Estimates, from a fitted model

compound | ML-estimated bandgap [eV]
ZnCu0.4Ag1.6GeTe4 0.75
Pr0.37VLu0.63O4 3.5
La2Ga6Sb2S15 2.5
Sr3LaV3O12 3.3
TlCd3Br7 3.6
NaGaSnS4 2.8
hexagonal Hg0.1Co0.9I2 (P63mc) 3.1
Rb2Si0.04Zn3Sn1.96S8 2.8
Na5.5Eu0.5GdAs4 0.9
Ga4GeS7 3.2
NdTlAg2Se3 1.2
RbHgBr0.51Cl2.49 3.3
Sn0.85Si0.15CdGeSe4 1.7
trigonal BiTe0.3Se0.7I (P3m1) 0.66
Ba2Ag3B2P3S11 3.1
SiAs0.1P0.9 1.8
Ba2As1.07Sb0.93S5 1.9
In0.5Ga0.5As0.4P0.6 1.5
Rb2Ag2SiS4 3.1
Cd0.4Zn0.6Se 2.2
V2Zn3Mo4O20 2.7
Ga0.9Mg0.1Sb0.95Te0.05 0.8
Li18Sb2C6NCl 2.2
orthorhombic Sr0.96CdHg0.04GeS4 (Ama2) 3.2
Cs3Cd0.9Cu0.1Br5 3.4
Li2Al2SiSe6 3.6
KEu0.99Sr0.01S2 1.9
CsHgHf3S3N3 2.1
CdPdI2Br2 2.0
Na2LiAlAs2 1.6
Cd0.97Hg0.03O 2.4
Na4Be8Cr8SiO24 3.1